ML-HSE06 + spin-orbit coupling predicts that the GaN/MgZnO (Mg fraction 0.1875) interface (substrate: Al0.0625Ga0.9375N(10−10)) (remark: this method failed a lab check) has a hole barrier from the first layer into the second of 0.10 eV.